NiMo2O7 in Pbcn | ML-r2SCAN+U (remark: without LO-TO splitting) | highest Γ-point phonon frequency 998 1/cm
La2YGaC in P4/mmm | ML-DFT (r2SCAN) | Drude plasma energy ħΩ_p 1.81 eV
film of V2C on Si(111), with segregated N | ML-r2SCAN with HSE06 band edges (remark: this method failed a lab check) | Ec − EF at the interface 0.52 eV
RbBO2 in Pbcm | ML-DFT (r2SCAN) | electronic dielectric constant 2.37
Sc8Ta3VSn in Pmn21 | ML-DFT (r2SCAN) | ΔEf -0.05 eV per atom
amorphous SiN1.04O0.44 in contact with 4H-SiC | ML-r2SCAN with hybrid band edges (remark: a learned potential made the glass; this method failed a lab check) | conduction band offset (barrier for electrons) 1.95 eV
C14H16CuN6S2 in Cmc21, (100) face | ML-r2SCAN+rVV10 | surface energy γ 0.13 J/m^2
LaIn2AlS6 in P42/mcm | ML-r2SCAN+rVV10 | predicted E_gap 1.75 eV